# Surrogate-model predictions (not calculations)

Crystal & Symmetry & Case & Functional & γ$_{surf}$ [J/m2] \\
\hline
Na$_{2}$Pt$_{8}$Ge & Amm2 & (100) surface plane & ML-r2SCAN meta-GGA & 1.3 \\